A fitted model's guesses for possibly hypothetical materials (not calculations):

compound  symmetry  case  functional  remark  result
a-Si$_{0.84}$B$_{0.16}$O$_{1.213}$N$_{0.472}$  -  -  ML-r2SCAN+rVV10  a learned potential made the glass  Young's modulus 97 GPa
Sr$_4$Al$_3$Cu$_9$Ge$_7$  P$\bar{4}$2m  Ge and Al on each other's sites, charge: 0  ML-r2SCAN meta-GGA  -  energy to exchange two nearby atoms 0.20 eV
amorphous Ti70Zr19Al11 oxide  -  -  ML-r2SCAN+rVV10  a learned potential made the glass  formation energy -3.37 eV/atom
NiCu$_2$Al$_2$  C2/c  -  ML-GGA-PBEsol  -  energy of formation -0.35 eV per atom